Estimates for ideal, clean interfaces

compound; functional; remark; separation work [J/m²]
TeO₃ (0001) covered by SiO₂ (101) [P4₁2₁2]; ML-predicted r2SCAN+rVV10; -; 2.8
KLaTe₂ (11-20) covered by LaSF (001); ML-predicted r2SCAN+rVV10; -; 0.51
P63/mmc RhTe(10-10) on I-42d AgInS2(110); ML-predicted r2SCAN+rVV10; this method failed a lab check: work of separation; 0.82
HfSi₂ (021) covered by Pt₂Si (101); ML-predicted r2SCAN+rVV10; -; 2.5
BaF₂ (111) covered by Ni₂Si (101); ML-predicted r2SCAN+rVV10; this method failed a lab check: work of separation; 0.68
LaNi₂ (111) covered by ThIr₅ (11-21); ML-predicted r2SCAN+rVV10; -; 3.74
PtCoO₂ (0001) covered by PdHg (101); ML-predicted r2SCAN+rVV10; -; 3.87
Sb₂Se₃ (100) covered by ScPt (111); ML-predicted r2SCAN+rVV10; this method failed a lab check: work of separation; 2.16
Pt₂Si (101) covered by Mg (0001); ML-predicted r2SCAN+rVV10; -; 2.59
Zr₂Si (001) covered by HoRh (110); ML-predicted r2SCAN+rVV10; -; 3.24
Pm-3m TmMg(100) on P21/m HfSe3(001); ML-predicted r2SCAN+rVV10; this method failed a lab check: work of separation; 2.82
Fm-3m YP(100) on Pnma Sb2Se3(100); ML-predicted r2SCAN+rVV10; this method failed a lab check: work of separation; 0.47